A fitted model's guesses for materials that may not exist (not first-principles results)

Crystal, Symmetry, Theory, Predicted smallest valence-to-conduction band separation at the same k-point [eV]
Sr4SiSb4, P-43n, ML-r2SCAN+rVV10, 0.9
Bi2Ag7O2Br7Cl2, I4/mmm, ML-r2SCAN meta-GGA, 1.7